Estimated by a model fitted to DFT

compound & symmetry & case & method & remark & result \\
\hline
Al2O3 & C2/m & Se migration by the vacancy mechanism, θ-phase, on O's site, paired with a vacancy of O, charge -2 & ML-predicted r2SCAN & - & long-range migration barrier 4.53 eV \\
Si-I & - & interstitial Na next to interstitial Na & surrogate HSE06 & - & charge-neutral pair binding energy -0.03 eV \\
zinc-blende GaAs & - & Nb-on-Ga substitution next to Ga on the As sublattice & ML-HSE06 & - & binding energy (positive if they attract) (between neutral defects) 1.87 eV \\
anatase TiO2 & I41/amd & C_i interstitial paired with a Mn interstitial & ML-estimated HSE06 & shallow levels aren't counted & +3/+1 ionization level above the VBM 3.05 eV \\
monoclinic ZrO2 & - & interstitial Zr immediately neighbouring substitutional Al on the Zr site & ML-predicted HSE06 & shallow levels aren't counted & 0/-1 thermodynamic level (from VBM) 4.74 eV \\
4H-SiC & P63mc & Ga at a Si site paired with Sc at a C site & ML-estimated HSE06 & - & defect-pair binding energy for Ga_Si(-1) + Sc_C(+1) → Ga_Si–Sc_C(0) 1.16 eV \\
bixbyite In2O3 & - & single Nb atom replacing In next to the V_In defect & estimated HSE06 & - & binding energy (positive if they attract) (Fermi level at mid-gap) 0.97 eV \\
rhombohedral perovskite LaAlO3 & - & nearest-neighbour configuration of Mn on the La sublattice and an extra Cl atom between lattice sites & ML-HSE06 & - & binding energy (positive if they attract) (between neutral defects) 1.55 eV \\
bixbyite Y2O3 & - & one H atom in an interstitial position directly beside W at a site normally held by Y & surrogate HSE06 & - & binding energy (positive if they attract) (W_Y(+1) + H_i(+1) → W_Y–H_i(+2)) 0.37 eV \\
ferroelectric orthorhombic HfO2 & - & F atom at an interstitial site beside substitutional C on the O sublattice & ML-predicted HSE06 & - & binding energy (positive if they attract) (C_O(-2) + F_i(-1) → C_O–F_i(-3)) 0.01 eV \\
GaN & - & Co interstitial carrying total charge +3, wurtzite & surrogate r2SCAN & - & energy barrier for diffusion (excluding formation) 1.98 eV \\
SiGe, ordered as zinc blende (the real alloy is random) & - & nearest-neighbour configuration of As substituting for Si and the Au_Si substitutional defect & ML-predicted HSE06 & - & neutral-state association energy 1.08 eV \\